Values estimated by a neural network for materials that may not exist (not calculations)

We ran ML-DFT-r2SCAN on amorphous La50Y32Si18 oxynitride with 50% N (remark: a learned potential made the glass) and found that its dielectric constant κ (static) is 24.
We ran ML-r2SCAN+rVV10 on amorphous tin germanium aluminum silicon oxide (Ge/(Sn+Ge+Al+Si) = 0.16, Al/(Sn+Ge+Al+Si) = 0.12, Si/(Sn+Ge+Al+Si) = 0.04) (remark: a learned potential made the glass) and found that its energy of formation is -1.9 eV atom⁻¹.
When amorphous Se-Ge-Sb (23 at.% Ge and 16 at.% Sb, balance Se) is calculated with ML-r2SCAN+rVV10 (remark: a learned potential made the glass), the E is 19 GPa.
We ran ML-DFT-PBEsol on ScBeB [P63/mmc] and found that its ρ(300 K) is 18 μΩ-cm.